Pmc21 AlInN2(010) [wurtzite (10-10)] on Fm-3m Cu(111) was studied in ML-r²SCAN+rVV10 (remark: this method failed a lab check), where its work of separation equals 2.3 J/m².
Within ML-r²SCAN+rVV10, HfO2(111) (Fm-3m) on top of GeO2(10-10) (P3121) (remark: this method failed a lab check) is found to have a work of separation of 2.6 J/m².
Y2O3(110) (Ia-3) on top of Cs2S3(110) (Cmc21) was studied in ML-r²SCAN+rVV10 (remark: this method failed a lab check), where its work of separation equals 0.5 J/m².
Within ML-r²SCAN+rVV10, BN(0001) (P63/mmc) on top of BaSiF6(11-20) (R-3m) (remark: this method failed a lab check) is found to have a work of separation of 0.3 J/m².
Within ML-r²SCAN+rVV10, F-43m GaSb(111)A on R-3 ZnSnF6(01-12) (remark: this method failed a lab check) is found to have a work of separation of 0.5 J/m².
MgO(100) (Fm-3m) on top of Cu2O(111) (Pn-3m) was studied in ML-r²SCAN+rVV10 (remark: this method failed a lab check), where its work of separation equals 1.1 J/m².
ZrTe2(0001) (P-3m1) on top of MgS(100) (Fm-3m), fit 2 was studied in ML-r²SCAN+rVV10 (remark: this method failed a lab check), where its work of separation equals 0.3 J/m².
Th(111) (Fm-3m) on top of Ta2O5(100) (C2/c) was studied in ML-r²SCAN+rVV10 (remark: this method failed a lab check), where its work of separation equals 2.2 J/m².
Sr4P2O(001) (I4/mmm) on top of SiO2(10-10) (P3221) was studied in ML-r²SCAN+rVV10 (remark: this method failed a lab check), where its work of separation equals 2.3 J/m².
Within ML-r²SCAN+rVV10, P4/nmm BiOCl(001) on P4/nmm NaMgAs(001) (remark: this method failed a lab check) is found to have a work of separation of 0.3 J/m².
Within ML-r²SCAN+rVV10, P21/c La2SiO5(010) on P63mc CdSe(0001)A (remark: this method failed a lab check) is found to have a work of separation of 0.7 J/m².
Within ML-r²SCAN+rVV10, DyH2(110) (Fm-3m) on top of TaMoN(001) (P4/nmm) (remark: this method failed a lab check) is found to have a work of separation of 1.6 J/m².
TiGe2(001) (Fddd) on top of InGaO3(11-20) (P63/mmc) was studied in ML-r²SCAN+rVV10 (remark: this method failed a lab check), where its work of separation equals 1.8 J/m².
I4/mmm SrO2(001) on P-3m1 La2O3(0001) was studied in ML-r²SCAN+rVV10 (remark: this method failed a lab check), where its work of separation equals 0.7 J/m².
Within ML-r²SCAN+rVV10, Im-3m Mo(110) on Fm-3m YH2(111) (remark: this method failed a lab check) is found to have a work of separation of 2.6 J/m².
Within ML-r²SCAN+rVV10, Al(111) (Fm-3m) on top of Cu2HgGeS4(103) (I-42m) (remark: this method failed a lab check) is found to have a work of separation of 1.2 J/m².
YB6(110) (Pm-3m) on top of SrAgP(0001) (P63/mmc) was studied in ML-r²SCAN+rVV10 (remark: this method failed a lab check), where its work of separation equals 1.6 J/m².
Within ML-r²SCAN+rVV10, Cmc21 BaZnF4(010) on Fd-3m Ge(100) (remark: this method failed a lab check) is found to have a work of separation of 0.5 J/m².
Ti5Si3(10-10) (P63/mcm) on top of ZnO(11-20) (P63mc) was studied in ML-r²SCAN+rVV10 (remark: this method failed a lab check), where its work of separation equals 3.3 J/m².
Within ML-r²SCAN+rVV10, HfS3(001) (P21/m) on top of Ag3PSe4(110) (Pmn21) (remark: this method failed a lab check) is found to have a work of separation of 0.2 J/m².
Within ML-r²SCAN+rVV10, Sc4C3(100) (I-43d) on top of P(010) (Cmce) (remark: this method failed a lab check) is found to have a work of separation of 1.7 J/m².
I4/mmm Ca4Bi2O(001) on P-3m1 Ba5Ta4O15(0001) was studied in ML-r²SCAN+rVV10 (remark: this method failed a lab check), where its work of separation equals 0.8 J/m².
CaO(100) (Fm-3m) on top of SrGeO3(10-1) (C2/c) was studied in ML-r²SCAN+rVV10 (remark: this method failed a lab check), where its work of separation equals 0.6 J/m².
P4/nmm SrHCl(001) on I4122 MgAs2(100) was studied in ML-r²SCAN+rVV10 (remark: this method failed a lab check), where its work of separation equals 0.3 J/m².
Within ML-r²SCAN+rVV10, B(11-20) (R-3m) on top of HfSi(001) (Pnma) (remark: this method failed a lab check) is found to have a work of separation of 3.0 J/m².
Within ML-r²SCAN+rVV10, Ta2AlC(0001) (P63/mmc) on top of BaMg2Sb2(10-11) (P-3m1) (remark: this method failed a lab check) is found to have a work of separation of 1.7 J/m².
Zn2SnO4(001) (Imma) [spinel (100)] on top of CaTi2O4(001) (Cmcm), fit 2 was studied in ML-r²SCAN+rVV10 (remark: this method failed a lab check), where its work of separation equals 2.4 J/m².
Within ML-r²SCAN+rVV10, Pnma HfSi(210) on P63/mmc Zr3Al3C5(0001) (remark: this method failed a lab check) is found to have a work of separation of 2.5 J/m².
Within ML-r²SCAN+rVV10, Fm-3m SrCl2(110) on P-4m2 CdZnTe2(001) [zincblende (100)] (remark: this method failed a lab check) is found to have a work of separation of 0.4 J/m².
Within ML-r²SCAN+rVV10, InN(10-10) (P63mc) on top of RbDyO2(0001) (R-3m) (remark: this method failed a lab check) is found to have a work of separation of 0.4 J/m².
Within ML-r²SCAN+rVV10, PrH2(111) (Fm-3m) on top of YGe3(001) (Cmcm) (remark: this method failed a lab check) is found to have a work of separation of 1.5 J/m².
Within ML-r²SCAN+rVV10, AgInS2(110) (I-42d) on top of WSe2(0001) (P63/mmc) (remark: this method failed a lab check) is found to have a work of separation of 0.3 J/m².